# Neural-network predictions for known or invented materials (not simulated directly)

Calculations on Mn2PdPt5 in Pbam with ML-r2SCAN meta-GGA yield a mass per unit volume of 16.6 g/cm3.